Estimates from a network trained on simulations for real and hypothetical materials (not calculations)

With ML-r2SCAN+rVV10, we obtain for monolayer HfS₂ supported on RuAl (110) an energy per unit area to separate the interface into unrelaxed slabs of 1.6 J m-2.
With ML-r2SCAN+rVV10, we obtain for monolayer WSSe (Se side down) supported on Rh (110) an energy per unit area to separate the interface into unrelaxed slabs of 1.4 J m-2.
Calculations on monolayer WS2 on NbS2 with ML-r2SCAN+rVV10 yield an energy per unit area to separate the interface into unrelaxed slabs of 0.3 J m-2.
Calculations on monolayer α-In₂Se₃ (tetrahedral In down) supported on Ta₂Se with ML-r2SCAN+rVV10 yield an energy per unit area to separate the interface into unrelaxed slabs of 0.3 J m-2.
With ML-r2SCAN+rVV10, we obtain for monolayer PdSe2 on Ir(111) an energy per unit area to separate the interface into unrelaxed slabs of 2.7 J m-2.
With ML-r2SCAN+rVV10, we obtain for monolayer α-In2Se3 (octahedral In down) on Os(0001) an energy per unit area to separate the interface into unrelaxed slabs of 2.5 J m-2.
Calculations on monolayer ZrS3 on ZrSiSe with ML-r2SCAN+rVV10 yield an energy per unit area to separate the interface into unrelaxed slabs of 0.3 J m-2.
With ML-r2SCAN+rVV10, we obtain for monolayer MoS₂ supported on As (0001) an energy per unit area to separate the interface into unrelaxed slabs of 0.3 J m-2.
With ML-r2SCAN+rVV10, we obtain for monolayer arsenene supported on 1T-TaSe₂ an energy per unit area to separate the interface into unrelaxed slabs of 0.3 J m-2.
With ML-r2SCAN+rVV10, we obtain for monolayer h-BN on Nb(110) an energy per unit area to separate the interface into unrelaxed slabs of 1.0 J m-2.
With ML-r2SCAN+rVV10, we obtain for monolayer WSSe (Se side down) supported on PtTe an energy per unit area to separate the interface into unrelaxed slabs of 0.3 J m-2.
With ML-r2SCAN+rVV10, we obtain for monolayer GeSe supported on CuZn (110) an energy per unit area to separate the interface into unrelaxed slabs of 1.1 J m-2.